Surrogate-model predictions for real and hypothetical materials (not simulated directly)

ML-DFT (r2SCAN) run on Mg3Ta2CoCu4O16 [C2/c] finished: Curie Weiss temperature = -17 K
ML-r2SCAN shifted to the HSE06 gap run on Cu4SnP10 [R3m] finished: refractive index at 589 nm (across c) = 4.4
ML-DFT (r2SCAN) run on ZrNb2Ag [P4mm] finished: formation energy with spin-orbit coupling = 0.0 eV/atom
ML-r2SCAN+rVV10 and r2SCAN run on InSiTe [R-3m] finished: hole polaron mass = 0.26 m_e